Machine-learning estimates, not calculations

- P6/mmm YSi2(10-10) on Pm-3m YbHg(100): estimated r2SCAN+rVV10 work of separation (WoS) 2.24 J m⁻²
- perovskite CaSnO$_{3}$(100) with a MnTiO$_{3}$(01$\bar{1}$2) overlayer: estimated r2SCAN+rVV10 work of separation (WoS) 1.72 J m⁻²
- Ba$_{2}$ZrO$_{4}$(001) with a MoC(10$\bar{1}$0) overlayer: estimated r2SCAN+rVV10 (remark: this method failed a lab check: work of separation) work of separation (WoS) 0.79 J m⁻²
- rhombohedral LaAlO$_{3}$(10$\bar{1}$4) with a Sb$_{2}$S$_{3}$(100) overlayer: estimated r2SCAN+rVV10 work of separation (WoS) 0.49 J m⁻²
- ZrSi(111) with a Cu(111) overlayer: estimated r2SCAN+rVV10 work of separation (WoS) 2.92 J m⁻²
- Re(0001) with a Ti$_{3}$Al(0001) overlayer: estimated r2SCAN+rVV10 work of separation (WoS) 5.24 J m⁻²
- C2/m BiSe2(100) on Fm-3m LiF(100): estimated r2SCAN+rVV10 work of separation (WoS) 0.24 J m⁻²
- NaO(0001) with a NbBO$_{4}$(100) overlayer: estimated r2SCAN+rVV10 work of separation (WoS) 1.14 J m⁻²